Machine-learning estimates for real and hypothetical materials (not calculations).

- Ba2Sr7Zn2Bi3 (P4/mmm, no. 123), (001) surface: ML-r2SCAN+rVV10 work function 2.33 eV
- RaMgO2 (Pnma), (101) surface, from the bulk band edges: ML-r2SCAN ionization potential 3.46 eV
- CrTi2Te6 (C2/m, no. 12): ML-r2SCAN+rVV10 estimated band gap 0.00 eV
- La2Zr2O7 (C2/m, no. 12), Cl atom occupying an O lattice site, in the growth limit that most favours this defect: ML-r2SCAN with HSE06 band edges (remark: further charges may be stable) formation energy with Fermi level in mid gap -0.16 eV
- Fe6HfAl (P4/mmm, no. 123): ML-r2SCAN plasma frequency 3.93 eV
- Sr2BeAs2 (Ibam, no. 72), Be self-interstitial: ML-HSE06 (remark: further charges may be stable) transition level above valence band (+1/0) 1.10 eV
- K2Rb2CeY2AmO8 (P2/m, no. 10): ML-HSE06 estimated band gap 1.96 eV
- Mg2ZnO3 (Cmc21, no. 36): ML-r2SCAN hole mass 2.92 m_e